Estimates, from a fitted model

Table. ML-estimated high-frequency dielectric constant.
Mn0.52Zr0.48PbO3 is 7.0
Rb3Cd2F7 is 2.13